Surrogate-model predictions

ML-estimated HSE06 gives the (Se_O + Zr_Hf) complex in monoclinic hafnium oxide a binding energy (positive if they attract) (Fermi level at the conduction band's bottom) of 0.26 eV.
ML-predicted HSE06 predicts that the (B_C + Sn_Si) complex in 4H-silicon carbide has a binding energy (positive if they attract) (B_C(-1) + Sn_Si(0) → B_C–Sn_Si(-1)) of 0.1 eV.
ML-predicted HSE06 predicts that the (Sn_Al + Ti_Al) complex in corundum (alumina) (remark: shallow levels aren't counted) has a transition level below conduction band (+1/0) of 2.63 eV.